Approximate values: calculated results with some random noise added.

Question: For Al in place of Ge or Si at the interface of Si0.75Ge0.25 on Si(110) (1.19×10¹⁴ per cm²) (remark: the alloy is an ordered stand-in), what is the impurity energy in bulk Si0.75Ge0.25 relative to bulk silicon in approximate r²SCAN? Answer: about -0.2 eV.
Modelling the H interstitial neighboring an O monovacancy (H_i–V_O) in zircon-type HfSiO4 (remark: the atom fills the vacancy) with approximate HSE, one finds that the (1+/3+) transition level above the valence band is about 2.4 eV.
For the impurity segregation energy (interface minus bulk Si0.25Ge0.75) of substitutional Al on Ge or Si sites at the Ge/Si0.25Ge0.75(001) interface (1.59×10¹⁴ per cm²) (remark: the alloy is an ordered stand-in), approximate HSE yields -0.12 eV.
Density functional theory with approximate PBE0 puts the (1+/2+) double donor level below the conduction band for the H interstitial neighboring a W dopant on an In site (H_i–W_In) in InGaZnO4 (P2/m, No. 10, an ordered alloy) (remark: at or just beyond a band edge in HSE06) at 0.91 eV.
We consider substitutional S on the Ge site at the GaAs/Ge(110) interface (1.46×10¹⁴ per cm²) (remark: another sort of site lies lower), for which the approximate r²SCAN relative energy (Ge site in the 2nd Ge atomic layer vs. main interface site) is about 0.5 eV.
Result for Sn-doped a-Ti0.50Si0.50/Si contact sample 9 (dopant on Si site 2, layer 2, coordination: 2 Ti + 4 Si), approximate r2SCAN (VASP, relaxed, spin orbit: False) level, electron SBH shift: -0.01 eV.
For diffusion of interstitial Si in rutile TiO2 (4+ charge state), the upper bound on the 3D migration barrier at the approximate r²SCAN level of theory is 1.4 eV.
Property: dopant energy in bulk Al0.5Ga0.5As relative to bulk GaAs; system: Sn in place of Al or Ga at the interface of Al0.5Ga0.5As on GaAs(001) (1.56×10¹⁴ per cm²); approximate r²SCAN value: about 0.00 eV.
For diffusion of interstitial Fe in diamond-cubic C (neutral charge state, unpaired electrons: 2), the migration energy (Em) for three-dimensional transport at the approximate HSE level of theory is 0.6 eV.
With the approximate HSE functional, the solute energy difference (germanium interior minus silicon interior) for tin occupying Ge or Si lattice sites at the interface of germanium on (110)-oriented silicon (1.59×10¹⁴ per cm²) works out to 0.04 eV.
For S migration by the vacancy mechanism in LaAlO3 (R-3c, rhombohedral, on O's site, paired with a vacancy of O, charge +2), the migration energy (Em) for three-dimensional transport at the approximate r²SCAN level of theory is about 1.17 eV.
